# Neural-network predictions for known or invented materials (not first-principles results)

ML-HSE06+SOC predicts that GaSb/InP0.625Sb0.375 on GaSb(110) (remark: this method failed a lab check) has a hole barrier from the first layer into the second of 0.4 eV.
ML-HSE06+SOC gives the InSb$_{0.125}$As$_{0.875}$/InP$_{0.9375}$As$_{0.0625}$ heterojunction grown on GaSb(001) (remark: this method failed a lab check) a hole barrier from the first layer into the second of 0.3 eV.
ML-HSE06+SOC predicts that the Al$_{0.8125}$Ga$_{0.1875}$As$_{0.6875}$P$_{0.3125}$/AlP heterojunction grown on In$_{0.0625}$Ga$_{0.9375}$P(001) (remark: this method failed a lab check) has a hole barrier from the first layer into the second of 0.7 eV.
ML-HSE06+SOC gives the Ga$_{0.5}$In$_{0.5}$As/In$_{0.875}$Al$_{0.125}$As$_{0.4375}$P$_{0.5625}$ heterojunction grown on InP(110) (remark: this method failed a lab check) a hole barrier from the first layer into the second of 0.3 eV.
ML-HSE06+SOC gives the Ga$_{0.125}$Al$_{0.875}$As/In$_{0.375}$Ga$_{0.625}$As$_{0.3125}$P$_{0.6875}$ heterojunction grown on In$_{0.625}$Ga$_{0.375}$P(001) (remark: this method failed a lab check) a hole barrier from the first layer into the second of -0.2 eV.
ML-HSE06+SOC gives the GaAs/GaSb$_{0.8125}$As$_{0.1875}$ heterojunction grown on InAs(001) (remark: this method failed a lab check) a hole barrier from the first layer into the second of -0.2 eV.
ML-HSE06+SOC predicts that the MgTe$_{0.375}$Se$_{0.625}$/Al$_{0.3125}$Ga$_{0.6875}$As$_{0.625}$P$_{0.375}$ heterojunction grown on GaSb(110) (remark: this method failed a lab check) has a hole barrier from the first layer into the second of -1.2 eV.
ML-HSE06+SOC gives the Al$_{0.875}$Ga$_{0.125}$As$_{0.75}$P$_{0.25}$/InSb$_{0.4375}$As$_{0.5625}$ heterojunction grown on AlAs(110) (remark: this method failed a lab check) a hole barrier from the first layer into the second of -1.5 eV.
ML-HSE06+SOC gives the Ga$_{0.375}$In$_{0.625}$As/AlSb$_{0.6875}$P$_{0.3125}$ heterojunction grown on InP(001) (remark: this method failed a lab check) a hole barrier from the first layer into the second of -0.1 eV.
ML-HSE06+SOC predicts that the GaP$_{0.4375}$As$_{0.5625}$/Ga$_{0.4375}$Al$_{0.5625}$As heterojunction grown on In$_{0.125}$Ga$_{0.875}$As(001) (remark: this method failed a lab check) has a hole barrier from the first layer into the second of 0.2 eV.
ML-HSE06+SOC predicts that the AlP$_{0.75}$As$_{0.25}$/Ge heterojunction grown on GaAs(001) (remark: this method failed a lab check) has a hole barrier from the first layer into the second of -1.4 eV.
ML-HSE06+SOC gives Ge0.875Sn0.125/AlAs on In0.4375Al0.5625As(001) (remark: this method failed a lab check) a hole barrier from the first layer into the second of 1.1 eV.